Machine-learning estimates, not calculations

Compound & Method & Remark & Result \\
\hline
SnF$_{4}$ (001) [I4/mmm] with a ZnSnAs$_{2}$ (110) [I-42d] overlayer & ML-predicted r2SCAN+rVV10 & - & work of separation per unit area 0.34 J m-2 \\
LaGaO$_{3}$ (100) [Pnma] with a TbMg (110) [Pm-3m] overlayer & ML-predicted r2SCAN+rVV10 & this method failed a lab check: work of separation & work of separation per unit area 2.35 J m-2 \\
As$_{2}$Te$_{3}$ (100) [C2/m] with a TeO$_{3}$ (0001) [R-3c] overlayer & ML-predicted r2SCAN+rVV10 & - & work of separation per unit area 1.36 J m-2 \\
R-3m CuAlO2(01-12) on I4/m Ba2CaWO6(110) & ML-predicted r2SCAN+rVV10 & - & work of separation per unit area 1.69 J m-2 \\
Nb (110) coating on Al-terminated Nb$_{2}$AlC (0001) & ML-predicted r2SCAN+rVV10 & this method has passed no lab check, and failed one on pairs that react & interface separation energy 4.08 J m-2 \\
MnS (100) [Fm-3m] with a FeNi$_{3}$ (110) [Pm-3m] overlayer & ML-predicted r2SCAN+rVV10 & this method failed a lab check: work of separation & work of separation per unit area 2 J m-2 \\
InN (0001)A [P6$_{3}$mc] with a Fe (111) [Im-3m] overlayer & ML-predicted r2SCAN+rVV10 & this method failed a lab check: work of separation & work of separation per unit area 2.52 J m-2 \\
Ni$_{2}$In$_{3}$ (0001) [P-3m1] with a Ni$_{3}$B (010) [Pnma] overlayer & ML-predicted r2SCAN+rVV10 & - & work of separation per unit area 3.24 J m-2 \\
LaPb$_{3}$ (100) [Pm-3m] with a Pd (111) [Fm-3m] overlayer & ML-predicted r2SCAN+rVV10 & - & work of separation per unit area 3.22 J m-2 \\
Na (110) coating on diamond-structured C (001) & ML-predicted r2SCAN+rVV10 & this method failed its lab check & interface separation energy 1.21 J m-2 \\
Li$_{2}$CeN$_{2}$ (0001) [P-3m1] with a KNdS$_{2}$ (0001) [R-3m] overlayer & ML-predicted r2SCAN+rVV10 & - & work of separation per unit area 0.37 J m-2 \\
NiSi$_{3}$P$_{4}$ (102) [I-42m] with a TiAlN$_{2}$ (001) [P4/mmm] [rock salt (100)] overlayer & ML-predicted r2SCAN+rVV10 & this method failed a lab check: work of separation & work of separation per unit area 1.94 J m-2 \\
GaF$_{3}$ (01-12) [R-3c] with a MgGeN$_{2}$ (100) [Pna2$_{1}$] overlayer & ML-predicted r2SCAN+rVV10 & - & work of separation per unit area 1.57 J m-2 \\
Sc (0001) coating on TiC (001) & ML-predicted r2SCAN+rVV10 & this method has passed no lab check, and failed one on pairs that react & interface separation energy 3.16 J m-2 \\
TiSi$_{2}$ (010) [Fddd] with a PdCoO$_{2}$ (01-15) [R-3m] overlayer & ML-predicted r2SCAN+rVV10 & - & work of separation per unit area 3.36 J m-2 \\
Fd-3m Si(110) on P-421m BaTe3(001) & ML-predicted r2SCAN+rVV10 & - & work of separation per unit area 0.92 J m-2 \\
Ag$_{2}$SO$_{4}$ (011) [Fddd] with a PaAs$_{2}$ (001) [P4/nmm] overlayer & ML-predicted r2SCAN+rVV10 & this method failed a lab check: work of separation & work of separation per unit area 1.43 J m-2 \\
Pt$_{2}$Ge$_{3}$ (100) [Pnma] with a LaSb (100) [Fm-3m] overlayer & ML-predicted r2SCAN+rVV10 & - & work of separation per unit area 1.69 J m-2 \\
Fd-3m Y2Ti2O7(100) on Pa-3 MgTe2(100) & ML-predicted r2SCAN+rVV10 & - & work of separation per unit area 0.91 J m-2 \\
SrTe (100) [Fm-3m] with a BaF$_{2}$ (110) [Fm-3m] overlayer & ML-predicted r2SCAN+rVV10 & - & work of separation per unit area 0.42 J m-2 \\
Ga$_{2}$O$_{3}$ (100) [C2/m] with a NbAs$_{2}$ (20-1) [C2/m] overlayer & ML-predicted r2SCAN+rVV10 & this method failed a lab check: work of separation & work of separation per unit area 0.41 J m-2 \\
Fm-3m HoTe(100) on P6/mmm ZrB2(10-11) & ML-predicted r2SCAN+rVV10 & - & work of separation per unit area 1.65 J m-2 \\
Y$_{2}$BiO$_{2}$ (101) [I4/mmm] with an Au (110) [Fm-3m] overlayer & ML-predicted r2SCAN+rVV10 & - & work of separation per unit area 1.42 J m-2 \\
Cmcm TiSi2(010) on P6/mmm ThNi2(10-11) & ML-predicted r2SCAN+rVV10 & - & work of separation per unit area 3.69 J m-2 \\
LaMg$_{3}$ (110) [Fm-3m] with a NbN (100) [Fm-3m] overlayer & ML-predicted r2SCAN+rVV10 & - & work of separation per unit area 2.13 J m-2 \\
Fddd TiGe2(111) on Cmcm YGe3(010) & ML-predicted r2SCAN+rVV10 & - & work of separation per unit area 2.3 J m-2 \\
InBr (010) [Cmcm] with a Ni$_{5}$Ge$_{3}$ (110) [C2] overlayer & ML-predicted r2SCAN+rVV10 & this method failed a lab check: work of separation & work of separation per unit area 1.14 J m-2 \\
CuGaSe$_{2}$ (110) [I-42d] with a MoSi$_{2}$ (110) [I4/mmm] overlayer & ML-predicted r2SCAN+rVV10 & this method failed a lab check: work of separation & work of separation per unit area 1.29 J m-2 \\
Ag (001) coating on Si-terminated Mo$_{3}$Si (110) & ML-predicted r2SCAN+rVV10 & this method has passed no lab check, and failed one on pairs that react & interface separation energy 2.15 J m-2 \\
ZrSe$_{3}$ (001) [P2$_{1}$/m] with a C (110) [Fd-3m] overlayer & ML-predicted r2SCAN+rVV10 & - & work of separation per unit area 0.41 J m-2 \\
MnGa (001) [P4/mmm] with a LuMg (110) [Pm-3m] overlayer & ML-predicted r2SCAN+rVV10 & - & work of separation per unit area 3.02 J m-2 \\
CoAl (110) coating on B-terminated MoB$_{2}$ (0001) & ML-predicted r2SCAN+rVV10 & this method has passed no lab check, and failed one on pairs that react & interface separation energy 3.82 J m-2 \\